Estimates for ideal, clean interfaces

film of cesium hexachloroplatinate (111) on strontium nitride iodide (0001)
functional: estimated r²SCAN+rVV10
work per unit area to separate the interface into two free surfaces: 0.1 J/m2